Estimated by a model fitted to DFT

α-Pt2Si(112)/marcasite-type OsSb2(110) stack; estimated r²SCAN+rVV10 (remark: this method failed a lab check: work of separation); work of separation W_sep: 1.69 J m-2